crystal  symmetry  system  method  remark  result
HfVSe₄  P2/m, no. 10  -  ML-r2SCAN+rVV10  -  plasma frequency 1.79 eV
Lu2CoMnO6  P21/c  (10-2) surface  an ML model of the study of adsorption in HSE06 (starting from r2SCAN's structures)  -  ΔE_N* (HSE06) 1.57 eV
Ag₂PdF₆  P3̄m1, no. 164  -  ML-r²SCAN  without LO-TO splitting  highest Γ-point phonon frequency 553 cm-1
Cs2PtBr6  Fm-3m  Pt vacancy  ML-r2SCAN+rVV10 with HSE06 band edges  further charges may be stable  (0/-1) CTL above the VBM 1.61 eV
Re (0001)/Ti-terminated Ti₂AlC (0001)  -  -  ML-r2SCAN+rVV10  this method failed a lab check  W_sep 5.46 J/m^2
Ba₃Ca₅  P4mm, no. 99  -  ML-r²SCAN  -  rigidity modulus 6.8 GPa
orthorhombic Mo₂C (101)/tetragonal Zn₃P₂ (100) stack, coincidence cell 2  -  -  ML-r2SCAN+rVV10  this method failed a lab check  W_sep 2.89 J/m^2
Au (111) contact to single-layer PtS₂  -  -  ML-r2SCAN+rVV10  -  work of separation without relaxation 0.74 J/m^2